## Gd<sub>2</sub>MoO<sub>8</sub>Ti in I-4, #82
ML-r2SCAN results
isotopically pure average lattice thermal conductivity at 300 K (r2SCAN, BTE): 4 W/(m K)

## AcAg<sub>6</sub>NaNd<sub>2</sub>S<sub>12</sub>Zr<sub>2</sub> in P-4, #81
ML-r2SCAN results
bulk modulus K: 62 GPa

## Mg<sub>3</sub>O<sub>8</sub>Se<sub>14</sub>V<sub>6</sub>Zn<sub>4</sub> in C2/c, #15, zinc vacancy migration, ion charge: 2, path: the easiest
ML-HSE06 on a learned potential's paths results
migration energy ΔE<sub>m</sub>: 0.9 eV

## B<sub>4</sub>Li<sub>3</sub>NO<sub>6</sub> in R3, #146, v<sub>N</sub><sup>0</sup>, nitrogen-rich environment
ML-r2SCAN results
formation energy E<sub>f</sub>: 6.9 eV